Estimates, from a fitted model

P-62m Ni1.59Co0.41P has an ML-estimated c-axis lattice constant of 3.402 Å.